ML estimates for real and hypothetical materials (not calculations).

F-43m GaSb(110) on P42/mnm MnF2(110) | ML-r²SCAN+rVV10 with HSE06 band edges | ΔEv (GaSb relative to MnF₂) 2.74 eV
Cu₂CdGeTe₂S₂ (space group Fmm2), Cu vacancy (VCu), in the growth that favours it most | ML-r²SCAN+rVV10 with HSE06 band edges (remark: further charges may be stable) | formation energy (EF = Eg/2) 0.12 eV
Ti₃FePt₁₂ (space group P4/mmm) | ML-r²SCAN, from the Fermi surface | average unscreened plasma frequency 2.54 eV
Ba₂LaBi₂ (space group Ibam) | ML-r²SCAN+rVV10 | formation energy per atom -1.07 eV/atom